Neural-network predictions for possibly hypothetical materials.

Task: estimate the ML-DFT (r2SCAN) result for Sc₅Ge₂Te₂ (No. 64).
Answer: transverse sound speed 2.9 km/s